Output of a DFT surrogate for real and hypothetical materials (not simulated directly):

FrTa5O13 (Pbcm); ML-DFT (r2SCAN); effective hole mass 6 mₑ